{"compound": "FeAlGd2O6", "space_group": "P4mm", "system": "(001) slab", "method": "ML-DFT (r2SCAN)", "surface energy σ [J/m²]": 1.4}
{"compound": "Bi5LiO8", "space_group": "F-43m", "system": "(111) slab", "method": "ML-DFT (r2SCAN)", "surface energy σ [J/m²]": 0.3}
{"compound": "InFeSe3", "space_group": "P3m1", "system": "(0001) slab", "method": "ML-DFT (r2SCAN)", "surface energy σ [J/m²]": 0.0}
{"compound": "Cr2BC", "space_group": "Cmcm", "system": "(010) surface", "method": "ML-DFT (r2SCAN)", "surface energy σ [J/m²]": 2.1}